ML-DFT-HSE06 predicts that GaSnTaS5 [P4] has a predicted band-gap energy of 0.43 eV. ML-DFT-HSE06 predicts that Ba2Ca2Sb2S [I4/mmm] has a predicted band-gap energy of 1.03 eV.